Machine-learning estimates (not simulated directly):

We ran ML-r2SCAN with hybrid band edges on amorphous Ge0.6Mg0.4O1.37N0.15 deposited on 4H-SiC (remark: a learned potential made the glass; this method failed a lab check) and found that its electron tunneling barrier is -0.11 eV.